crystal & symmetry & case & method & remark & result \\
\hline
Ca2RhNbO6 & P2_1/c & N atom occupying an O lattice site & an ML model of the study of a defect (r2SCAN, against HSE06's band edges) & further charges may be stable & defect formation energy (DFE) with EF at the center of the band gap, under defect-favoring growth conditions 3.42 eV \\
Mg2Si & Fm-3m & Ni at an interstitial site & an ML model of the study of a defect (r2SCAN, against HSE06's band edges) & further charges may be stable & defect formation energy (DFE) with EF at the center of the band gap, under defect-favoring growth conditions 1.53 eV \\
LaSe2 & P2_1/c & H at an interstitial site, in the growth regime where the defect forms most readily & ML-r2SCAN+rVV10 with HSE06 band edges & further charges may be stable & formation energy ΔEf with the Fermi level at the center of the bandgap 1.70 eV \\
CdZnO2 & Pmc21 & Zn vacancy, in the growth that favours it most & ML-r2SCAN with HSE06 band edges & further charges may be stable & formation energy ΔEf with the Fermi level at the center of the bandgap 4.42 eV \\
BaZrO3 & Pm-3m & N atom occupying an O lattice site, in the growth regime where the defect forms most readily & ML-r2SCAN with HSE06 band edges & further charges may be stable & formation energy ΔEf with the Fermi level at the center of the bandgap 1.46 eV \\
HoSeBr & Pmmn & interstitial Cu & an ML model of the study of a defect (r2SCAN+rVV10, against HSE06's band edges) & further charges may be stable & defect formation energy (DFE) with EF at the center of the band gap, under defect-favoring growth conditions 0.65 eV \\
Tl3Al5O12 & Ia-3d & C atom occupying an O lattice site, in the growth regime where the defect forms most readily & ML-r2SCAN with HSE06 band edges & further charges may be stable & formation energy ΔEf with the Fermi level at the center of the bandgap 5.40 eV \\
Ba6SrZr(BO3)6 & R-3 & F atom occupying an O lattice site, in the growth regime where the defect forms most readily & ML-r2SCAN with HSE06 band edges & further charges may be stable & formation energy ΔEf with the Fermi level at the center of the bandgap 0.27 eV \\
La2WO6 & I4_1/acd & N atom occupying an O lattice site & an ML model of the study of a defect (r2SCAN, against HSE06's band edges, with one trapped carrier's self-interaction removed) & further charges may be stable & defect formation energy (DFE) with EF at the center of the band gap, under defect-favoring growth conditions 1.60 eV \\
YSc3O6 & P2_1/m & Hf atom occupying a Sc lattice site, in the growth regime where the defect forms most readily & ML-r2SCAN with HSE06 band edges & further charges may be stable & formation energy ΔEf with the Fermi level at the center of the bandgap -2.00 eV \\
La2Si2O5S2 & I4/mmm & antisite O on the S sublattice, in the growth regime where the defect forms most readily & ML-r2SCAN with HSE06 band edges & further charges may be stable & formation energy ΔEf with the Fermi level at the center of the bandgap 1.19 eV \\
Te2Se & P6_3mc & H at an interstitial site, in the growth regime where the defect forms most readily & ML-r2SCAN+rVV10 with HSE06 band edges & further charges may be stable & formation energy ΔEf with the Fermi level at the center of the bandgap 1.01 eV \\
Cu2CoSiTe4 & I-42m & Mn atom occupying a Cu lattice site & an ML model of the study of a defect (r2SCAN+rVV10, against HSE06's band edges, with one trapped carrier's self-interaction removed) & further charges may be stable & defect formation energy (DFE) with EF at the center of the band gap, under defect-favoring growth conditions 0.72 eV \\
Bi2Se2S & R3m & F on Se's site, in the growth that favours it most & ML-r2SCAN+rVV10 with HSE06 band edges & further charges may be stable & formation energy ΔEf with the Fermi level at the center of the bandgap 0.34 eV \\
Cu2Al2Te3O & C2 & antisite Te on the O sublattice, in the growth regime where the defect forms most readily & ML-r2SCAN+rVV10 with HSE06 band edges & further charges may be stable & formation energy ΔEf with the Fermi level at the center of the bandgap 1.48 eV \\
BaAl2Ge2O8 feldspar & - & antisite Al on the Ge sublattice, in the growth regime where the defect forms most readily & ML-r2SCAN with HSE06 band edges & further charges may be stable & formation energy ΔEf with the Fermi level at the center of the bandgap 0.75 eV \\